Machine-learning estimates for known or invented materials.

- monoclinic As3NaSi2(100) surface (#9): ML-r²SCAN+rVV10 ionization potential 4.33 eV
- orthorhombic AsCa(111) surface (#61): ML-DFT (r2SCAN) ionization potential 3.20 eV
- cubic Nb6PbSi(100) surface (#210): ML-DFT (r2SCAN) surface energy 2.07 J/m2
- triclinic CuO4W(101) surface (#2): ML-DFT (r2SCAN) surface energy 0.62 J/m2
- Pd(100) contact to 1L-GeS: ML-r²SCAN+rVV10 work per unit area to rigidly separate the interface 2.96 J/m2
- AgNbO3/BiGaO3 heterostructure grown on LaAl0.75Sc0.25O3(001): an ML model of a dielectric-dependent hybrid with spin–orbit coupling (remark: this method failed a lab check) VBO (AgNbO3 − BiGaO3) 0.06 eV
- monoclinic Cs2HSbO4·2H2O (#14): ML-DFT (r2SCAN) shear modulus 11.7 GPa
- film of In3Ru on a-SiO2: ML-DFT (r2SCAN) (remark: a learned potential made the glass; this method failed a lab check) metal gate effective work function 4.05 eV